Properties predicted by machine learning for possibly hypothetical materials (not calculations).

| compound | symmetry | method | formation energy [eV/atom] |
|---|---|---|---|
| rhombohedral Rb3SeO3F3 | R3, rhombohedral | ML-DFT (r2SCAN) | -1.98 |
| orthorhombic LaAcSe3 | Cmcm, orthorhombic | ML-r2SCAN+rVV10 | -2.37 |
| Ni3BeSi4 | P-1 | ML-DFT (r2SCAN) | -0.36 |
| orthorhombic Y3Ni4Mg4 | Immm, orthorhombic | ML-DFT (r2SCAN) | -0.22 |
| tetragonal Pt7SnSi2 | I4/mmm, tetragonal | ML-DFT (r2SCAN) | -0.63 |
| FeCo6Mg5 | Cmmm | ML-DFT (r2SCAN) | 0.15 |
| trigonal Mg3Rh2Pt | P-3m1, trigonal | ML-DFT (PBEsol) | -0.55 |
| triclinic GaAl(H2S)FCl5·H2O | P-1, triclinic | ML-r2SCAN+rVV10 | -1.42 |
| orthorhombic Ba4Sr9Ca24Cr2Ga2 | Amm2, orthorhombic | ML-DFT (r2SCAN) | 0.02 |
| orthorhombic CaMn3Cu2O9 | Pnma, orthorhombic | ML-DFT (r2SCAN) | -1.85 |
| tetragonal Y3Pt2In3 | I4mm, tetragonal | ML-DFT (r2SCAN) | -0.93 |
| orthorhombic Y2Sc9Ga12Ni3 | Pmc21, orthorhombic | ML-DFT (r2SCAN) | -0.70 |
| hexagonal Ti6Cr9Ag6B20Mo9 | P-62m, hexagonal | ML-DFT (r2SCAN) | -0.44 |
| rhombohedral LiAlSn2O6 | R3, rhombohedral | ML-DFT (r2SCAN) | -2.25 |
| tetragonal ScTi3Re12 | P4/mmm, tetragonal | ML-DFT (r2SCAN) | -0.26 |
| cubic LiCaSb | F-43m, cubic | ML-DFT (r2SCAN) | -0.99 |